However they are worded, all statements below give machine-learned estimates of the named method's results, not calculations or measurements. Some random noise has been added.

The ML-HSE06 number for the pairing energy (isolated neutral defects minus neutral pair, positive if bound) of a single F interstitial with one Co atom in place of a host Ge atom as its nearest neighbour in Ge is 1.4 eV.
The ML-HSE06 result for the interstitial-to-cluster binding energy of a single H interstitial added to the vacancy-centred C2V cluster in germanium (remark: all defects neutral) is about 3.0 eV.
We report the ML-HSE06 interstitial detachment energy (cost of moving the added interstitial far from the cluster, all species neutral) for the Al interstitial bound to a single Sn4V defect in silicon as 2.58 eV.
The value we adopt for the ML-HSE06 defect binding energy (pair and separate parts all uncharged, positive means bound) of the Sr-on-Si substitution as a nearest neighbour of Co on a host lattice site in silicon is 1.5 eV.
As for a pair of adjacent defects in silicon comprising W occupying one Si site and Ru on a host lattice site, the defect-pair binding energy (all species neutral, positive for attraction) with ML-HSE06 comes out at 1.3 eV.
Checked the ML-HSE06 incremental binding energy (separate cluster and interstitial minus the combined complex, all neutral) for the defect in silicon made by adding vanadium at an interstitial site to a vacancy with one N on neighbouring lattice sites and got 3.4 eV.
If ML-HSE06 is used for a complex of Ba on a host lattice site and an interstitial N atom at nearest-neighbour separation in Ge, the resulting pairing energy (isolated neutral defects minus neutral pair, positive if bound) is 1.6 eV.
[ML-HSE06] The defect-defect binding energy for a substitutional Au atom paired with a substitutional Au atom at nearest-neighbour distance in Ge (Fd-3m) (remark: all defects neutral) is 0.6 eV.
Evaluating the binding energy (energy released when two neutral defects form a neutral pair) for Sb at a site normally held by Ge next to the Zn-on-Ge substitution in SiGe with ML-HSE06 gives 1.1 eV.
Here the interstitial-to-cluster binding energy for a vacant site bordered by three Sb in substitutional positions in Ge (Fd-3m) after capturing an interstitial Ti atom (remark: all defects neutral) is given by ML-HSE06 as about 1.07 eV.
Method: ML-HSE06; property: neutral-pair binding energy; structure: Si (Fd-3m) with S occupying one Si site sitting right next to a substitutional Br atom; value: 2.5 eV.
For a complex of one vacancy and three As on adjoining lattice sites in germanium, the total neutral-cluster binding energy expected from ML-HSE06 is 4.57 eV.
